Calculated results with some random noise added

At the approximate HSE06 level, F on O's site next to interstitial F in monoclinic ZrO2 [P21/c] (remark: F_O–F_i can rearrange into a lower defect; the host may rearrange around F_i(0); F_i can rearrange into a lower defect) shows a E_B (neutral) of 4 eV.